Output of a DFT surrogate for known or invented materials (not calculations):

Zr3Ru2Rh [P4/mmm] by ML-r2SCAN -> modulus of elasticity in shear 63 GPa